crystal	symmetry	method	absorption of a small sphere in water (400 to 700 nm) [μm²/μm³]
YCu4Al8	I4/mmm	ML-DFT (r2SCAN)	8.9